Machine-learning estimates, not calculations

With surrogate HSE06, we obtain for Be on Al's site next to interstitial vanadium (V, which isn't a vacancy) in alpha-Al2O3 (space group R-3c) (remark: shallow levels aren't counted) a transition level below conduction band (0/-1) of 1.21 eV.

With ML-HSE06, we obtain for a complex of Be in place of one B atom and substitutional Ga on the B sublattice in cubic BAs (remark: shallow levels aren't counted) a transition level below conduction band (0/-1) of 1.69 eV.

Calculations on interstitial sodium next to an oxygen interstitial in β-Ga2O3 with ML-estimated HSE06 (remark: shallow levels aren't counted) yield a charge transition level (+1/-1) below the conduction band minimum of 1.52 eV.

With ML-HSE06, we obtain for a defect pair of interstitial vanadium and interstitial vanadium in diamond-cubic Ge (remark: shallow levels aren't counted) a (2+/+) charge transition level below the CBM of 0.48 eV.

With surrogate HSE06, we obtain for a complex of Cl in place of one N atom and In substituting for Ga in wurtzite GaN (space group P63mc) (remark: shallow levels aren't counted) a depth of the +2/0 level below the CBM of 0.31 eV.

With ML-HSE06, we obtain for a Cd atom occupying a Si site beside Al at a Si site in quartz (SiO2) (space group P3221) (remark: shallow levels aren't counted) an energy of the +1/0 transition below the conduction band bottom of 7.2 eV.

Calculations on C on Si's site next to Mn on Si's site in β-Si3N4 with estimated HSE06 (remark: shallow levels aren't counted) yield an energy of the +1/0 transition below the conduction band bottom of 4.49 eV.

With ML-HSE06, we obtain for a Ta_Hf substitution next to an extra, interstitial Cu atom in polar orthorhombic HfO2 (space group Pca21) (remark: shallow levels aren't counted) a distance of the -1/-2 level below the conduction band of 0.96 eV.

Calculations on vanadium (V, which isn't a vacancy) on C's site next to interstitial H in 3C-SiC (space group F-43m) with ML-HSE06 (remark: shallow levels aren't counted) yield a (2+/0) transition level below the conduction band of 1.05 eV.

Calculations on a complex of a nitrogen atom occupying an oxygen site and substitutional zirconium on the hafnium sublattice in HfSiO4 (space group I41/amd) with surrogate HSE06 (remark: shallow levels aren't counted) yield a E_C − ε(+5/+4) of 6.41 eV.

With ML-estimated HSE06, we obtain for the P_O substitutional defect paired with the Li-on-La substitution at nearest-neighbour distance in rhombohedral LaAlO3 (remark: shallow levels aren't counted) a transition level below conduction band (-2/-3) of 2.4 eV.